Estimated by a model fitted to DFT

FeNi$_{3}$(110) on Nb$_{3}$B$_{2}$(100); ML-predicted r2SCAN+rVV10; separation work: 4.41 J/m²
Cmcm Sr2Ta2O7(010) on P63mc InN(11-20); ML-predicted r2SCAN+rVV10; separation work: 0.77 J/m²
HgIn(11-20) on GaAs(100); ML-predicted r2SCAN+rVV10 (remark: this method failed a lab check: work of separation); separation work: 1.27 J/m²
I41/amd Mo2N(101) on Pm-3m TiRu(100); ML-predicted r2SCAN+rVV10; separation work: 5.23 J/m²
P4132 Mo3Al2C(110) on P6/mmm YB2(11-20); ML-predicted r2SCAN+rVV10; separation work: 3.75 J/m²
P42/nmc HfO2(001) on I41/amd Mg2NF(001); ML-predicted r2SCAN+rVV10; separation work: 0.92 J/m²
N-terminated Ti$_{3}$AlN(111)/Cd(0001) interface; ML-predicted r2SCAN+rVV10 (remark: this method has passed no lab check, and failed one on pairs that react); ideal work of separation (W$_{sep}$): 1.5 J/m²
Ta$_{3}$Al$_{2}$C(110) on BaGeF$_{6}$(01-12); ML-predicted r2SCAN+rVV10 (remark: this method failed a lab check: work of separation); separation work: 1.28 J/m²
Na(111) on LaCu$_{2}$(10-11); ML-predicted r2SCAN+rVV10; separation work: 0.9 J/m²
RuAl(110) on Ta-ended Ta2AlC(0001) (211 MAX structure); ML-predicted r2SCAN+rVV10 (remark: this method has passed no lab check, and failed one on pairs that react); ideal work of separation (W$_{sep}$): 5.25 J/m²
MgB$_{2}$(10-10) on Dy(10-10); ML-predicted r2SCAN+rVV10; separation work: 4 J/m²
Sr$_{3}$BiN(110) on K$_{2}$Te(111); ML-predicted r2SCAN+rVV10; separation work: 0.48 J/m²
NaTaO$_{3}$(001)/Au(001) interface; ML-predicted r2SCAN+rVV10 (remark: this method failed a lab check: a work of adhesion's change between two substrates); ideal work of separation (W$_{sep}$): 0.67 J/m²
P42/mnm MnF2(100) on Pm-3m KMgF3(100); ML-predicted r2SCAN+rVV10; separation work: 0.52 J/m²
Co$_{2}$MnSi(111) on Pb$_{3}$O$_{4}$(100); ML-predicted r2SCAN+rVV10 (remark: this method failed a lab check: work of separation); separation work: 2.5 J/m²
I-42d CuGaSe2(110) on R-3m TlErS2(0001); ML-predicted r2SCAN+rVV10; separation work: 0.19 J/m²
Ti$_{4}$O$_{5}$(100) on ScPdSb(100); ML-predicted r2SCAN+rVV10 (remark: this method failed a lab check: work of separation); separation work: 1.83 J/m²
Co$_{3}$O$_{4}$(100) on SrBi$_{2}$Ta$_{2}$O$_{9}$(100); ML-predicted r2SCAN+rVV10; separation work: 2.23 J/m²
A15 W(110) on Cr(110); ML-predicted r2SCAN+rVV10; separation work: 4.37 J/m²
Ni$_{3}$P(110) on PdS(001); ML-predicted r2SCAN+rVV10 (remark: this method failed a lab check: work of separation); separation work: 1.77 J/m²
YSi(010) on ZrGe$_{2}$(021); ML-predicted r2SCAN+rVV10; separation work: 2.07 J/m²
Hf$_{2}$Ge(101) on RbCaF$_{3}$(110); ML-predicted r2SCAN+rVV10 (remark: this method failed a lab check: work of separation); separation work: 0.99 J/m²
TiTe$_{2}$(0001) on NiTe$_{2}$(0001); ML-predicted r2SCAN+rVV10; separation work: 0.45 J/m²
CuAl(10-1) on WSi$_{2}$(101); ML-predicted r2SCAN+rVV10; separation work: 2.93 J/m²